Estimates for ideal, clean interfaces

We ran estimated r2SCAN+rVV10 on F-43m TiPtGe(100) on F-43m CdS(100) and found that its work of separation is 1.9 J/m².
We ran estimated r2SCAN+rVV10 on Co2MnSi(111)/cadmium uranate (010) (remark: this method failed a lab check: work of separation) and found that its work of separation is 2 J/m².
When cobalt aluminide (110)/bismuth oxyselenide (103) is calculated with estimated r2SCAN+rVV10 (remark: this method failed a lab check: work of separation), the work of separation is 1.5 J/m².
We ran estimated r2SCAN+rVV10 on I4/mmm NbGa3(001) on P-3m1 Tm2O2S(0001) (remark: this method failed a lab check: work of separation) and found that its work of separation is 1.4 J/m².
When Cmcm TaB(010) on P63/mmc Hf2S(10-10) is calculated with estimated r2SCAN+rVV10, the work of separation is 3.7 J/m².
When Pnma K2SO4(001) on P21/m ZrSe3(001) is calculated with estimated r2SCAN+rVV10, the work of separation is 0.2 J/m².
We ran estimated r2SCAN+rVV10 on LaNi2(110)/LiZn(100) and found that its work of separation is 2 J/m².
When TiIr3(100)/Gd3NbO7(010) is calculated with estimated r2SCAN+rVV10 (remark: this method failed a lab check: work of separation), the work of separation is 1.5 J/m².
When gallium antimonide (100)/calcium chloride (100) is calculated with estimated r2SCAN+rVV10, the work of separation is 0.3 J/m².
We ran estimated r2SCAN+rVV10 on I4/mmm TiAl3(001) on Fm-3m PtIn2(110) and found that its work of separation is 2.5 J/m².
When ditungsten carbide (010)/yttrium monosilicide (111) is calculated with estimated r2SCAN+rVV10, the work of separation is 3.5 J/m².
When a lead(001)/rock salt-structured tantalum nitride (001) stack is calculated with estimated r2SCAN+rVV10 (remark: this method has passed no lab check, and failed one on pairs that react), the work of separation is 1 J/m².